Machine-learning estimates, not calculations

compound; case; functional; binding energy (positive if they attract) (Fermi level at mid-gap) [eV]
diamond (C); Cl_{C}–Be_{C}; ML-estimated HSE06; 5.32